Task: estimate the ML-r²SCAN result for the (11-20) surface of BiPtO4 in P6/mmm.
Answer: surface energy 0.71 J/m2

Task: estimate the ML-r2SCAN+rVV10 result for a U1 Y1(0001) slab in R-3m, no. 166.
Answer: surface energy 1.43 J/m2